Surrogate-model predictions

surrogate r2SCAN+rVV10 run on Ia-3 Tm2O3(110) on I-43d Bi4Si3O12(110) finished: interfacial work of separation = 1.4 J m⁻²
surrogate r2SCAN+rVV10 run on orthorhombic calcium zirconate (100) with a tetragonal Si3Ge (112) [diamond structure (110)] overlayer finished: interfacial work of separation = 1.95 J m⁻²
surrogate r2SCAN+rVV10 run on rhombohedral RbDyS2 (10-14) with a β-Ta2N (10-10) overlayer (remark: this method failed a lab check: work of separation) finished: interfacial work of separation = 1.65 J m⁻²
surrogate r2SCAN+rVV10 run on Fm-3m Au(111) on Fm-3m KCl(100) (remark: this method failed a lab check: work of separation) finished: interfacial work of separation = 0.4 J m⁻²
surrogate r2SCAN+rVV10 run on I41md NbAs(001) on P-3m1 PdTe2(0001) finished: interfacial work of separation = 2.75 J m⁻²
surrogate r2SCAN+rVV10 run on Pm-3m HfRu(100) on P63/mcm Hf5Si3(10-10) finished: interfacial work of separation = 5.19 J m⁻²
surrogate r2SCAN+rVV10 run on trigonal hafnium diselenide (0001) with a WC-type molybdenum phosphide (10-10) overlayer (remark: this method failed a lab check: work of separation) finished: interfacial work of separation = 0.43 J m⁻²
surrogate r2SCAN+rVV10 run on P63/mmc Pt2Si3(0001) on P21/c Ag2SiS3(10-1) (remark: this method failed a lab check: work of separation) finished: interfacial work of separation = 0.97 J m⁻²
surrogate r2SCAN+rVV10 run on interface between copper (001) and Y-terminated yttrium diboride (11−21) (remark: this method has passed no lab check, and failed one on pairs that react) finished: interfacial work of separation = 2.73 J m⁻²
surrogate r2SCAN+rVV10 run on tetragonal Ba4As2O (001) with a bcc lithium (100) overlayer (remark: this method failed a lab check: work of separation) finished: interfacial work of separation = 0.66 J m⁻²
surrogate r2SCAN+rVV10 run on cubic hafnium dodecaboride (111) with a CaCu5-type ThIr5 (0001) overlayer finished: interfacial work of separation = 6.36 J m⁻²
surrogate r2SCAN+rVV10 run on P-3m1 Sc2C(0001) on Pm-3m LaSn3(111) finished: interfacial work of separation = 2.51 J m⁻²
surrogate r2SCAN+rVV10 run on P6/mmm SrAg5(10-10) on Fm-3m LuN(100) (remark: this method failed a lab check: work of separation) finished: interfacial work of separation = 1.08 J m⁻²
surrogate r2SCAN+rVV10 run on Pm-3m TiRu(100) on Fm-3m Ir(100) finished: interfacial work of separation = 6.52 J m⁻²
surrogate r2SCAN+rVV10 run on Pm-3m Pd3Sn(111) on P63/mmc RhTe(10-10) finished: interfacial work of separation = 1.41 J m⁻²
surrogate r2SCAN+rVV10 run on Cmcm HfSi2(001) on Fm-3m MgS(100) (remark: this method failed a lab check: work of separation) finished: interfacial work of separation = 0.87 J m⁻²